lutetium diboride/gallium nitride (0001) interface by ML-DFT (r2SCAN) -> interfacial energy -0.2 J/m²
MgZrIrPd in F-43m by ML-DFT (r2SCAN) -> ωp 5.5 eV
CoNi14Ga in Amm2, orthorhombic by ML-r2SCAN+rVV10 -> enthalpy of formation 0.0 eV atom⁻¹
K2CaY2Te5 in Amm2, orthorhombic by ML-r2SCAN+rVV10 -> enthalpy of formation -1.7 eV atom⁻¹